Surrogate-model predictions

Task: estimate the ML-predicted r²SCAN+rVV10 result for Pm-3m ScAl3 (100) on a Pnma PbBr2 (001) substrate (remark: this method failed a lab check: work of separation).
Answer: work of separation 0.74 J/m²

Q: What does ML-predicted r²SCAN+rVV10 give for Pm-3m VTc (100) on a P42/n Hf3Ge (100) substrate?
A: The work of separation is 5.04 J/m².

Task: estimate the ML-predicted r²SCAN+rVV10 result for P-6m2 WN(0001) on Ibam SiSe2(110) (remark: this method failed a lab check: work of separation).
Answer: work of separation 1.03 J/m²

Task: estimate the ML-predicted r²SCAN+rVV10 result for P21/c NdS2 (010) on a Fm-3m MgS (100) substrate.
Answer: work of separation 0.49 J/m²

Q: What does ML-predicted r²SCAN+rVV10 give for P63/mmc C (0001) on a Fm-3m KCl (100) substrate (remark: this method failed a lab check: work of separation)?
A: The work of separation is 0.26 J/m².

Q: What does ML-predicted r²SCAN+rVV10 give for Fd-3m Mg2GeO4 (110) on a F-43m BeTe (110) substrate?
A: The work of separation is 2.13 J/m².

Q: What does ML-predicted r²SCAN+rVV10 give for P6/mmm BaAg5 (11-21) on a Cmc21 Si2N2O (100) substrate (remark: this method failed a lab check: work of separation)?
A: The work of separation is 2.54 J/m².

Task: estimate the ML-predicted r²SCAN+rVV10 result for Imm2 Cu2GeTe3 (101) on an I4/mcm RbN3 (100) substrate (remark: this method failed a lab check: work of separation).
Answer: work of separation 0.39 J/m²

Q: What does ML-predicted r²SCAN+rVV10 give for Fd-3m LiZn (110) on a P6422 TaSi2 (0001) substrate?
A: The work of separation is 2.74 J/m².

Q: What does ML-predicted r²SCAN+rVV10 give for Pnma GeSe (100) on a Fm-3m Mg2Si (110) substrate?
A: The work of separation is 0.86 J/m².

Q: What does ML-predicted r²SCAN+rVV10 give for Im-3m Fe (110) on a F-43m BAs (110) substrate (remark: this method failed a lab check: work of separation)?
A: The work of separation is 2.98 J/m².

Q: What does ML-predicted r²SCAN+rVV10 give for I4/mcm Mo5Si3 (100) on a P212121 ZnO2H2 (101) substrate (remark: this method failed a lab check: work of separation)?
A: The work of separation is 1.57 J/m².

Task: estimate the ML-predicted r²SCAN+rVV10 result for Ia-3 La2O3 (110) on a R3m BaTiO3 (11-20) substrate.
Answer: work of separation 1.72 J/m²

Task: estimate the ML-predicted r²SCAN+rVV10 result for Cmcm Ta3N5 (110) on a Cmc21 Bi2SiO5 (100) substrate.
Answer: work of separation 1.72 J/m²

Q: What does ML-predicted r²SCAN+rVV10 give for P-6m2 WC (11-20) on a R-3c InF3 (01-12) substrate (remark: this method failed a lab check: work of separation)?
A: The work of separation is 2.02 J/m².

Q: What does ML-predicted r²SCAN+rVV10 give for P-3m1 Ag2F(01-11) on I4/mmm HfH2(101)?
A: The work of separation is 2.25 J/m².

Task: estimate the ML-predicted r²SCAN+rVV10 result for Pm-3n Nb3Pt (110) on a P-31m SrSb2O6 (10-11) substrate (remark: this method failed a lab check: work of separation).
Answer: work of separation 3.78 J/m²

Q: What does ML-predicted r²SCAN+rVV10 give for P-421c Pd4Se (100) on an I4/mmm WSi2 (110) substrate?
A: The work of separation is 3.9 J/m².

Task: estimate the ML-predicted r²SCAN+rVV10 result for P3121 IrGe4 (10-11) on a Pm-3m ScAl3 (110) substrate.
Answer: work of separation 2.31 J/m²

Q: What does ML-predicted r²SCAN+rVV10 give for Fm-3m ThN(100) on I-43m Li3NbO4(100) (remark: this method failed a lab check: work of separation)?
A: The work of separation is 1.32 J/m².

Task: estimate the ML-predicted r²SCAN+rVV10 result for Ia-3d Y3Al5O12 (110) on a Fm-3m PbF2 (110) substrate.
Answer: work of separation 1.33 J/m²

Task: estimate the ML-predicted r²SCAN+rVV10 result for R-3m NaHoS2(0001) on F-43m BAs(111)B.
Answer: work of separation 0.7 J/m²

Q: What does ML-predicted r²SCAN+rVV10 give for P4/mmm FePt (100) on a Pnma YCuS2 (100) substrate (remark: this method failed a lab check: work of separation)?
A: The work of separation is 1.38 J/m².

Q: What does ML-predicted r²SCAN+rVV10 give for Amm2 KNbO3 (010) on a F-43m SiGe (110) substrate?
A: The work of separation is 1.56 J/m².

Task: estimate the ML-predicted r²SCAN+rVV10 result for Fm-3m HfN(100) on P-43m Cu3NbS4(110) (remark: this method failed a lab check: work of separation).
Answer: work of separation 1.21 J/m²

Task: estimate the ML-predicted r²SCAN+rVV10 result for P42/mnm CoGa3 (001) on a Pm-3m NbO (100) substrate.
Answer: work of separation 3.57 J/m²

Task: estimate the ML-predicted r²SCAN+rVV10 result for Fm-3m Cu (111) on a P-3m1 CaMg2As2 (0001) substrate (remark: this method failed a lab check: work of separation).
Answer: work of separation 1.37 J/m²

Q: What does ML-predicted r²SCAN+rVV10 give for Fm-3m Co (100) on an I-42d CuBSe2 (101) substrate (remark: this method failed a lab check: work of separation)?
A: The work of separation is 2.1 J/m².

Task: estimate the ML-predicted r²SCAN+rVV10 result for Fd-3m LiGa (100) on a Pn-3m Cu2O (111) substrate (remark: this method failed a lab check: work of separation).
Answer: work of separation 1.78 J/m²

Task: estimate the ML-predicted r²SCAN+rVV10 result for P63/mmc Ti3Al (0001) on an I4/mmm Rb2HgO2 (001) substrate (remark: this method failed a lab check: work of separation).
Answer: work of separation 0.44 J/m²

Q: What does ML-predicted r²SCAN+rVV10 give for P63/mmc Ho (10-10) on a P21 HfZrO4 (001) [ferroelectric hafnia (100)] substrate (remark: this method failed a lab check: work of separation)?
A: The work of separation is 2.45 J/m².

Q: What does ML-predicted r²SCAN+rVV10 give for Pnnm RuSb2 (110) on a F-43m GaP (110) substrate?
A: The work of separation is 0.78 J/m².